Estimates, from a fitted model

For each compound: ML-estimated energy gap [eV]; ML-estimated thermal conductivity [W/(m K)]; ML-estimated Debye temperature θ_D [kelvins]; ML-estimated bulk modulus [GPa]
AlNiSe8Y4: 1.28 0.99 260 60
K2ErBr5O15: 4.97 1.08 230 23.9
Co0.134Ir0.536S2: 1.39 7.7 380 114
BaLi2Ge0.5Sn0.5S4: 3.20 1.68 290 40.2
ScCuP2Se6 (P-31c): 1.52 3.08 190 33.5
RbLuS0.02Te1.98: 2.45 1.54 170 30.8
Ga2YKSe5S6: 2.16 0.83 220 24.3
EuCsPSe4: 1.96 0.83 140 17.9
manganese iron copper oxide (Mn0.2Fe0.8CuO2) (R-3m): 1.25 4.87 410 152
CrN3Sc: 1.33 10.9 590 151
tin manganese sulfide (SnMnS3): 1.54 1.78 260 42.2
Sn2NaP3O12: 4.85 4.42 500 78
Sn0.55Ge0.45S (Pnma): 1.34 1.02 240 38.8
Si0.95Al0.05O2 (P3221): 8.19 5.7 570 41.5
TbAgGeSe4: 1.73 0.68 200 43.9
NbTlB1.96Sc0.04O6 (Pna21): 3.49 1.65 340 54
Cu2.91Tl0.09SbSe3: 0.99 0.50 170 38.0
Cs0.9Ag0.1YTe3O8: 3.12 1.03 240 40.7
CsYCdS3: 3.25 1.16 210 30.1
Al2Bi(PO4)3: 4.95 2.68 500 73
strontium calcium phosphide (Sr0.85Ca0.15P6): 1.63 2.40 310 34.0
AlGeAsSe: 1.43 9.3 240 34.3
MgSi0.95Ge0.05P2 (I-42d): 2.22 15.1 440 81
nickel aluminum telluride (NiAlTe2): 0.89 5.2 190 39.5
aluminum zinc silver telluride (Al4Zn2Ag6Te11): 2.00 0.74 180 42.8
yttrium aluminum nitride (Y0.06Al0.94N): 5.40 12.5 850 191
Hf2O7Sr3: 5.58 2.78 470 145
GeSeO: 2.96 4.34 230 24.1
Cs2Sn0.96In0.04I5.95: 1.25 0.414 98 10.4
beryllium scandium selenide (BeSc2Se4): 1.48 2.53 290 69
EuBW2O9: 3.45 3.16 360 100
palladium tin sulfide (PdSnS): 0.64 3.06 280 98